ML-r2SCAN meta-GGA predicts that Ga2Pt2Cu in C2/m has a min. plasma freq. of 5.26 eV. ML-r2SCAN meta-GGA gives LaZnAlGe2 in P3m1 a min. plasma freq. of 1.12 eV. ML-r2SCAN meta-GGA predicts that Ba2RhZn2 in C2/m has a min. plasma freq. of 2.12 eV. ML-r²SCAN+rVV10 gives Pr<sub>3</sub>Nb<sub>3</sub>Se<sub>8</sub> in R-3m a min. plasma freq. of 0.92 eV. ML-r2SCAN meta-GGA gives La<sub>3</sub>Pt<sub>5</sub>Si in Imma a min. plasma freq. of 2.19 eV. ML-r2SCAN meta-GGA gives Sr<sub>2</sub>YRhO<sub>6</sub> in P2<sub>1</sub>/c a min. plasma freq. of 1.43 eV. ML-r2SCAN meta-GGA gives Ti<sub>2</sub>NiCu in Pmm2 a min. plasma freq. of 2.57 eV. ML-r2SCAN meta-GGA gives Pd<sub>6</sub>CuCa<sub>5</sub> in Cmmm a min. plasma freq. of 4.27 eV. ML-r2SCAN meta-GGA gives LaRh<sub>4</sub>Si<sub>3</sub> in P4/mmm a min. plasma freq. of 3.82 eV. ML-r2SCAN meta-GGA gives Hf<sub>3</sub>Nb<sub>4</sub>P<sub>4</sub> in Pm a min. plasma freq. of 2.25 eV. ML-r2SCAN meta-GGA gives Ti<sub>5</sub>Y<sub>3</sub>Bi in P6<sub>3</sub>/mcm a min. plasma freq. of 1.24 eV. ML-r2SCAN meta-GGA predicts that V<sub>2</sub>RuFe<sub>6</sub> in C2/m has a min. plasma freq. of 3.43 eV. ML-r2SCAN meta-GGA predicts that MgCu<sub>2</sub>Sc in P6<sub>3</sub>/mmc has a min. plasma freq. of 4.25 eV. ML-r2SCAN meta-GGA predicts that Mg<sub>3</sub>ScAl<sub>2</sub>Ag<sub>3</sub> in Pmm2 has a min. plasma freq. of 3.77 eV. ML-r²SCAN+rVV10 predicts that Ce<sub>2</sub>Si<sub>2</sub>Se in R-3m has a min. plasma freq. of 1.47 eV. ML-r2SCAN meta-GGA gives LaRh<sub>3</sub>Zn<sub>2</sub> in P6/mmm a min. plasma freq. of 3.61 eV.